Values estimated by a neural network for materials that may not exist

ML-DD-RSH-CAM run on Pt2S6Sn (No. 12), Mn(Pt) defect (remark: further charges may be stable) finished: (1-/0) level's depth below the conduction band minimum = 0.8 eV
ML-r²SCAN with HSE06 band edges run on Ga27NSb26 (No. 1), Sb(i) defect (remark: further charges may be stable) finished: (1-/0) level's depth below the conduction band minimum = 0.3 eV
ML-hybrid DFT (HSE06) run on BeTe (P63mc), B on Te's site (remark: further charges may be stable) finished: (1-/0) level's depth below the conduction band minimum = 2.7 eV
ML-r²SCAN+rVV10 with HSE06 band edges run on AlBi2K2Na (No. 72), O(Bi) defect (remark: further charges may be stable) finished: (1-/0) level's depth below the conduction band minimum = 0.2 eV
ML-r²SCAN+rVV10 with HSE06 band edges run on BaAg2SnTeS3 (P1), Sb on Sn's site (remark: further charges may be stable) finished: (1-/0) level's depth below the conduction band minimum = 0.7 eV
ML-r²SCAN+rVV10 with HSE06 band edges run on Ge4SSe3 (R3m), F on Se's site (remark: further charges may be stable) finished: (1-/0) level's depth below the conduction band minimum = 0.3 eV
ML-r²SCAN+rVV10 with HSE06 band edges run on Al2Ba2CaP4 (No. 12), C(P) defect (remark: further charges may be stable) finished: (1-/0) level's depth below the conduction band minimum = 0.9 eV
ML-hybrid DFT (HSE06) run on O2Si (Pnma), Na on O's site (remark: further charges may be stable) finished: (1-/0) level's depth below the conduction band minimum = 1.8 eV
ML-hybrid DFT (HSE06) run on Bi2ClO4Tb (No. 123), Se(Cl) defect (remark: further charges may be stable; 4f levels left out) finished: (1-/0) level's depth below the conduction band minimum = 1.2 eV
ML-hybrid DFT (HSE06) run on trirutile-type MgO6Ta2, Cu(Mg) defect (remark: further charges may be stable) finished: (1-/0) level's depth below the conduction band minimum = 1.6 eV
ML-r²SCAN with HSE06 band edges run on AlBaFO4Sr2 (No. 140), S(F) defect (remark: further charges may be stable) finished: (1-/0) level's depth below the conduction band minimum = 4.8 eV
ML-DD-RSH-CAM run on Ba4Ge3PbF16 (I41/amd), F vacancy (remark: further charges may be stable) finished: (1-/0) level's depth below the conduction band minimum = 1.6 eV
ML-r²SCAN with HSE06 band edges run on K2Sc2NpSe6 (Pm), Sc on Np's site (remark: further charges may be stable) finished: (1-/0) level's depth below the conduction band minimum = 1.7 eV
ML-hybrid DFT (HSE06) run on CuMg2InS4 (I-42m), Fe on In's site (remark: further charges may be stable) finished: (1-/0) level's depth below the conduction band minimum = 1.0 eV
ML-r²SCAN with HSE06 band edges run on AlIn3P4 (No. 215), Mg(In) defect (remark: further charges may be stable) finished: (1-/0) level's depth below the conduction band minimum = 1.9 eV
ML-hybrid DFT (HSE06) run on CuO2Sc (No. 194), Zn(Cu) defect (remark: further charges may be stable) finished: (1-/0) level's depth below the conduction band minimum = 1.0 eV
ML-hybrid DFT (HSE06) run on Al4In3N16P3Zn6 (No. 82), N(Al) defect (remark: further charges may be stable) finished: (1-/0) level's depth below the conduction band minimum = 1.0 eV
ML-hybrid DFT (HSE06) run on CdMgTe2 (No. 160), Cr(Mg) defect (remark: further charges may be stable) finished: (1-/0) level's depth below the conduction band minimum = 0.6 eV
ML-hybrid DFT (HSE06) run on AsIn3P2 (No. 9), C(P) defect (remark: further charges may be stable) finished: (1-/0) level's depth below the conduction band minimum = 1.1 eV
ML-r²SCAN+rVV10 with HSE06 band edges run on Be2Zn3Ga5Ge5P15 (Cm), Zn on Ga's site (remark: further charges may be stable) finished: (1-/0) level's depth below the conduction band minimum = 1.7 eV
ML-r²SCAN with HSE06 band edges run on La3O6Sc (No. 36), Mg(La) defect (remark: further charges may be stable) finished: (1-/0) level's depth below the conduction band minimum = 4.1 eV
ML-hybrid DFT (HSE06) run on Mo2O9SbY (No. 15), Nb(O) defect (remark: further charges may be stable) finished: (1-/0) level's depth below the conduction band minimum = 0.9 eV
ML-r²SCAN with HSE06 band edges run on Li3O4Ta (No. 15), Fe(Li) defect (remark: further charges may be stable) finished: (1-/0) level's depth below the conduction band minimum = 0.9 eV
ML-hybrid DFT (HSE06) run on Sb2SnTe4 (No. 160), V(Sb) defect (remark: further charges may be stable) finished: (1-/0) level's depth below the conduction band minimum = 0.4 eV
ML-r²SCAN with HSE06 band edges run on MgP2 (P43212), C on P's site (remark: further charges may be stable) finished: (1-/0) level's depth below the conduction band minimum = 1.1 eV
ML-r²SCAN with HSE06 band edges run on MgS4Zn3 (No. 121), Gd(Zn) defect (remark: further charges may be stable; 4f levels left out) finished: (1-/0) level's depth below the conduction band minimum = 0.1 eV
ML-hybrid DFT (HSE06) run on BiNb7O40Ta8 (No. 8), N(O) defect (remark: further charges may be stable) finished: (1-/0) level's depth below the conduction band minimum = 1.7 eV
ML-DD-RSH-CAM run on ZrTiO4 (P-1), Pt on Ti's site (remark: further charges may be stable) finished: (1-/0) level's depth below the conduction band minimum = 1.6 eV
ML-hybrid DFT (HSE06) run on O4Sr2Ti (No. 14), V(O) defect (remark: further charges may be stable) finished: (1-/0) level's depth below the conduction band minimum = 0.4 eV
ML-r²SCAN with HSE06 band edges run on orthorhombic CaF3Rb, V(F) defect (remark: further charges may be stable) finished: (1-/0) level's depth below the conduction band minimum = 0.6 eV
ML-hybrid DFT (HSE06) run on Ca3Ga3NbO14Si2 (No. 150), Mg(Ga) defect (remark: further charges may be stable) finished: (1-/0) level's depth below the conduction band minimum = 4.2 eV
ML-DD-RSH-CAM run on SeTeZn2 (No. 8), Co(Zn) defect (remark: further charges may be stable) finished: (1-/0) level's depth below the conduction band minimum = 0.5 eV